# Estimates from a network trained on simulations for real and hypothetical materials

We ran ML-r2SCAN+rVV10 with HSE06 band edges on the bcc W(100)/orthorhombic SrCaSi(001) interface, fit 4 (remark: this method failed a lab check) and found that its Schottky barrier Φ_n is 0.3 eV.
When the hexagonal YB2(11-20)/monoclinic La2Si2O7(011) interface is calculated with ML-r2SCAN+rVV10 with HSE06 band edges (remark: this method failed a lab check), the Schottky barrier Φ_n is 2.7 eV.
We ran ML-r2SCAN+rVV10 with HSE06 band edges on the hexagonal Ho(10-10)/cubic Al2O3(110) interface (remark: this method failed a lab check; 4f levels left out) and found that its Schottky barrier Φ_n is 2.4 eV.
We ran ML-r2SCAN+rVV10 with HSE06 band edges on P63/mmc Er(0001) on Pnma Sr2Ge(100) (remark: this method failed a lab check; 4f levels left out) and found that its Schottky barrier Φ_n is 0.1 eV.
When the cubic Ba3SnO(110)/tetragonal PbTiO3(100) interface is calculated with ML-r2SCAN+rVV10 with HSE06 band edges (remark: this method failed a lab check), the Schottky barrier Φ_n is 0.2 eV.
When the orthorhombic NiSi(001)/AlSe(0001) [P-6m2] interface is calculated with ML-r2SCAN+rVV10 with HSE06 band edges (remark: this method failed a lab check), the Schottky barrier Φ_n is 0.4 eV.
When the hexagonal Ru(10-11)/trigonal CaIr2P2(10-10) interface is calculated with ML-r2SCAN+rVV10 with HSE06 band edges (remark: this method failed a lab check), the Schottky barrier Φ_n is 0.5 eV.
When the orthorhombic W2C(010)/orthorhombic Ag2BaSnS4(001) interface is calculated with ML-r2SCAN+rVV10 with HSE06 band edges (remark: this method failed a lab check), the Schottky barrier Φ_n is 1.0 eV.
We ran ML-r2SCAN+rVV10 with HSE06 band edges on P4/mmm BaNb4O6(001) on I-42d CuBSe2(101) (remark: this method failed a lab check) and found that its Schottky barrier Φ_n is 1.4 eV.
We ran ML-r2SCAN+rVV10 with HSE06 band edges on I4/m Nb5Se4(110) on P212121 Ag2SiO3(001) (remark: this method failed a lab check) and found that its Schottky barrier Φ_n is 0.4 eV.
We ran ML-r2SCAN+rVV10 with HSE06 band edges on the hexagonal WN(10-10)/hexagonal MoTe2(0001) interface (remark: this method failed a lab check) and found that its Schottky barrier Φ_n is 0.8 eV.
When P6/mmm TaB2(10-12) on P63mc GaN(10-10) is calculated with ML-r2SCAN+rVV10 with HSE06 band edges (remark: this method failed a lab check), the Schottky barrier Φ_n is 0.9 eV.
When Fm-3m HoAs(100) on P2/c Lu2WO6(100), fit 2 is calculated with ML-r2SCAN+rVV10 with HSE06 band edges (remark: this method failed a lab check; 4f levels left out), the Schottky barrier Φ_n is 0.6 eV.
We ran ML-r2SCAN+rVV10 with HSE06 band edges on the fcc Pt(111)/tetragonal SrCu2O2(100) interface (remark: this method failed a lab check) and found that its Schottky barrier Φ_n is 2.1 eV.
When the monoclinic Ni3Sn4(001)/hexagonal MoS2(0001) interface is calculated with ML-r2SCAN+rVV10 with HSE06 band edges (remark: this method failed a lab check), the Schottky barrier Φ_n is 0.5 eV.
We ran ML-r2SCAN+rVV10 with HSE06 band edges on Fm-3m Cu(111) on Fm-3m CdO(100) (remark: this method failed a lab check) and found that its Schottky barrier Φ_n is -0.9 eV.
When the 1T'-MoTe2(001)/rhombohedral Bi2Se3(0001) interface is calculated with ML-r2SCAN+rVV10 with HSE06 band edges (remark: this method failed a lab check), the Schottky barrier Φ_n is -0.6 eV.
We ran ML-r2SCAN+rVV10 with HSE06 band edges on Fm-3m Cu(111) on Fm-3m Rb2Se(111) (remark: this method failed a lab check) and found that its Schottky barrier Φ_n is 1.3 eV.
When the TaN(10-10) [P-6m2]/rhombohedral RbHoS2(10-14) interface is calculated with ML-r2SCAN+rVV10 with HSE06 band edges (remark: this method failed a lab check; 4f levels left out), the Schottky barrier Φ_n is 1.8 eV.
When the B2 TiRe(100)/rhombohedral KYS2(10-14) interface is calculated with ML-r2SCAN+rVV10 with HSE06 band edges (remark: this method failed a lab check), the Schottky barrier Φ_n is 0.6 eV.
When P-3m1 Co2AlSi2(01-11) on F-43m AlAs(100) is calculated with ML-r2SCAN+rVV10 with HSE06 band edges (remark: this method failed a lab check), the Schottky barrier Φ_n is 1.1 eV.
When the rhombohedral NiS(11-20)/columbite MgNb2O6(100) interface is calculated with ML-r2SCAN+rVV10 with HSE06 band edges (remark: this method failed a lab check), the Schottky barrier Φ_n is 3.3 eV.
When the hexagonal Nb4AlC3(0001)/γ-Sr2GeSe4(100) interface is calculated with ML-r2SCAN+rVV10 with HSE06 band edges (remark: this method failed a lab check), the Schottky barrier Φ_n is 0.6 eV.
When Fm-3m NbN(100) on P-4m2 Ga2AsP(100) [zincblende (110)], fit 2 is calculated with ML-r2SCAN+rVV10 with HSE06 band edges (remark: this method failed a lab check), the Schottky barrier Φ_n is 1.3 eV.
We ran ML-r2SCAN+rVV10 with HSE06 band edges on P63/mmc TaS2(0001) on I-43d Sc4C3(110) (remark: this method failed a lab check) and found that its Schottky barrier Φ_n is 0.9 eV.
When the cubic YMg(100)/hexagonal Li3P(0001) interface is calculated with ML-r2SCAN+rVV10 with HSE06 band edges (remark: this method failed a lab check), the Schottky barrier Φ_n is -0.3 eV.
When the hexagonal TaSi2(10-10)/cubic CrN(100) interface is calculated with ML-r2SCAN+rVV10 with HSE06 band edges (remark: this method failed a lab check), the Schottky barrier Φ_n is 0.4 eV.
We ran ML-r2SCAN+rVV10 with HSE06 band edges on the hexagonal Ta2AlC(0001)/hexagonal WSe2(0001) interface (remark: this method failed a lab check) and found that its Schottky barrier Φ_n is 0.6 eV.
When the tetragonal Mn2Au(001)/cubic BaSnO3(100) interface is calculated with ML-r2SCAN+rVV10 with HSE06 band edges (remark: this method failed a lab check), the Schottky barrier Φ_n is -0.6 eV.
When the hexagonal Ti(10-10)/cubic GeTe(111) interface is calculated with ML-r2SCAN+rVV10 with HSE06 band edges (remark: this method failed a lab check), the Schottky barrier Φ_n is 0.2 eV.
We ran ML-r2SCAN+rVV10 with HSE06 band edges on the fcc Cu(110)/tetragonal Ga2AsP(100) [zincblende (110)] interface, fit 2 (remark: this method failed a lab check) and found that its Schottky barrier Φ_n is 1.1 eV.
When the cubic TiN(100)/orthorhombic LaAsTe(001) interface is calculated with ML-r2SCAN+rVV10 with HSE06 band edges (remark: this method failed a lab check), the Schottky barrier Φ_n is 0.0 eV.